Approximate values: calculated results with some random noise added.

Density functional theory with approximate r²SCAN puts the minimum energy found with respect to the nearest pair for charge 0 and defect–defect distance 3.61 Å for the complex formed by a Mg dopant on a B site and a Si dopant on a B site in BN (F-43m) at about 0.5 eV.
As for Sn migration by the interstitial mechanism in HfO2 (P21/c, monoclinic, charge +4), the migration energy in the (-1 0 2) plane with approximate HSE06 comes out at about 2.17 eV.
For reference, the approximate r²SCAN minimum energy found with respect to the nearest pair for charge +3 and defect–defect distance 3.79 Å for the complex formed by a Cl dopant on an O site and an O-site vacancy in α-Al<sub>2</sub>O<sub>3</sub> is about 0.98 eV.
In the approximate r2SCAN+rVV10 with HSE06 band edges description of a bilayer with MoSSe on top of PtSeTe (remark: this method failed a lab check: barrier for holes), the valence band offset E<sub>v</sub>(PtSeTe) − E<sub>v</sub>(MoSSe) is about 0.81 eV.
Going by approximate r2SCAN+rVV10 with HSE06 band edges, the valence band offset E<sub>v</sub>(PtO<sub>2</sub>) − E<sub>v</sub>(InOBr) for a bilayer with indium oxybromide on top of platinum dioxide (remark: this method failed a lab check: barrier for holes) should be about -0.10 eV.
For the energy of partitioning from GaAs into AlAs of H_i at the AlAs/GaAs(001) heterointerface (2D concentration of 1.56×10¹⁴ atoms per cm²) (remark: a nearly equal site gives another shift), approximate r²SCAN yields about -0.10 eV.
If you need the work of separation for a gallium phosphide (110)/potassium hexafluorosilicate (110) stack, approximate r2SCAN+rVV10 gives 0.1 J/m^2.
For AlN/Al0.8125Ga0.1875N on Al0.8125Ga0.1875N(0001) (remark: this method failed a lab check: barrier for holes), the valence band offset E<sub>v</sub>(AlN) − E<sub>v</sub>(Al<sub>0.8125</sub>Ga<sub>0.1875</sub>N) at the approximate HSE06+SOC level of theory is about 0.00 eV.
